Surrogate-model predictions

According to estimated HSE06, the F_As substitutional defect paired with the S_As substitutional defect at nearest-neighbour distance in zinc-blende GaAs (space group F-43m) has a binding energy with pair and constituents neutral of 0.55 eV. At the surrogate HSE06 level, the nearest-neighbour pair of Cd substituting for Al and Zr at a site normally held by Al in alpha-Al2O3 shows a charge-conserving binding energy for Cd_Al(-1) + Zr_Al(-1) → Cd_Al–Zr_Al(-2) of -0.12 eV. According to estimated HSE06, the nearest-neighbour pair of one N atom in place of a host O atom and the Ni_i defect in monoclinic HfO2 (space group P21/c) has a binding energy (positive if they attract) (between neutral defects) of 2.44 eV. At the ML-predicted HSE06 level, the Ti interstitial carrying total charge +1 in bixbyite Y2O3 shows an energy barrier for diffusion (excluding formation) of 1.88 eV. According to ML-estimated HSE06, a complex of Cl in place of one O atom and a Mg vacancy in rock-salt MgO has a binding energy of the neutral pair of 7.64 eV. At the ML-estimated HSE06 level, a single Li interstitial directly beside interstitial Cr in diamond cubic Si (space group Fd-3m) (remark: shallow levels aren't counted) shows a transition level above valence band (+2/+1) of 0.63 eV. According to surrogate HSE06, an O_Si substitution next to S substituting for Ge in zinc-blende SiGe (space group F-43m) (an ordered alloy) (remark: shallow levels aren't counted) has an energy of the +2/+1 transition above the valence band top of 0.27 eV. At the ML-estimated HSE06 level, a complex of Ga substituting for B and interstitial O in bulk hexagonal BN (remark: shallow levels aren't counted) shows an energy of the 0/-2 transition above the valence band top of 3.01 eV. According to ML-r2SCAN, the In_C-V_C pair [0] in SiC (3C) has a kinetic barrier to long-range diffusion of 5.79 eV. According to surrogate HSE06, Mn at a site normally held by Al and a vacancy left by a missing Al atom side by side in wurtzite AlN has a binding energy of the pair in charge state -1 of 0.83 eV. At the estimated HSE06 level, La substituting for C paired with S in place of one C atom in C (space group Fd-3m) shows a E_B (neutral) of 3.64 eV. At the ML-predicted HSE06 level, Y on Ga's site next to interstitial Ga in alpha-GaN (remark: shallow levels aren't counted) shows a transition level above valence band (+3/+1) of 2.32 eV. At the ML-estimated HSE06 level, S on O's site next to interstitial Li in HfZrO4 (space group Pc) (an ordered alloy) shows a binding energy in the neutral charge state of 0.21 eV. According to estimated HSE06, Lu substituting for Zr directly beside the Zr vacancy in m-ZrO2 (remark: shallow levels aren't counted) has a transition level above valence band (-1/-3) of 2.16 eV. At the ML-predicted HSE06 level, the nearest-neighbour configuration of the N_S substitutional defect and an interstitial Cl atom in 2H-MoS2 (space group P63/mmc) shows an energy gain upon N_S(-1) + Cl_i(+1) → N_S–Cl_i(0) of 1.54 eV. At the ML-HSE06 level, Ga on the Hf sublattice adjacent to the V_Si defect in hafnon, HfSiO4 shows a reaction energy gain for Ga_Hf(0) + v_Si(0) → Ga_Hf–v_Si(0) of 1.19 eV.